README: all listed values are machine-learned estimates of what the stated method would give and should not be cited as calculations or measurements. Some random noise has been added.

Density functional theory with surrogate HSE06 puts the pair binding energy (energy of the isolated neutral defects minus that of the neutral pair) for β-Si3N4 with In at a site normally held by Si sitting right next to Re at a site normally held by Si at 1.88 eV.
The surrogate HSE06 defect-pair binding energy for the nearest-neighbour pair of As occupying one S site and one Ti atom adsorbed on the sheet in monolayer MoS2 (remark: all defects neutral) is 1.9 eV.
In the case of a complex of Pd at an interstitial site and the B_i defect at nearest-neighbour separation in orthorhombic Si2N2O, the neutral binding energy (referenced to the two isolated neutral defects, positive if pairing is favoured) from surrogate HSE06 is 2.79 eV.
We consider a defect pair in monolayer WS2 with an added Al atom on top of the layer next to one Na atom adsorbed on the sheet (remark: all defects neutral), for which the surrogate HSE06 pairwise binding energy is about 1.06 eV.
Result for a pair of adjacent defects in bixbyite Sc2O3 comprising an interstitial H atom and Sc at an interstitial site, surrogate HSE06 level, defect-pair binding energy (all species neutral, positive for attraction): 1.8 eV.
